Estimates from a network trained on simulations for possibly hypothetical materials (not calculations).

Calculations on MoHf3N6 (space group P-62m, no. 189) with ML-DFT (r2SCAN) yield a shear modulus of elasticity of 100 GPa.